These calculated values have been blurred a little, so none is exact

compound	symmetry	system	functional	remark	result
wurtzite BeO	-	diffusion of interstitial tantalum, 5+ charge state	approximate r2SCAN	r2SCAN's barrier changed by +0.32 eV from the smaller supercell to the larger, so it may not be converged in the cell's size; In r2SCAN another form that isn't compact lies up to 0.2 eV below the one that the barrier counts from	migration barrier (within the (0 0 1) plane) 1.92 eV
zinc blende InP	-	diffusion of interstitial manganese, 2+ charge state, unpaired electrons: 5	approximate r2SCAN	-	migration barrier (in all three dimensions) 1.09 eV
ZnTe	F-43m	Cr migration by the interstitial mechanism, zinc-blende, charge 0, unpaired electrons: 4	approximate r2SCAN	The search reached its limit of time before it had tried every likely hop, so a lower path is likelier than usual; In r2SCAN, at the highest saddle, a mostly filled level lies 0.15 eV above the host's conduction edge, so with that method's gap the defect may not hold this charge there; The lowest form's or the saddle's largest moves, in the smaller cell and then in HSE06, add up to over 0.8 Å, so HSE06's value is less sure	migration barrier (in all three dimensions) 0.82 eV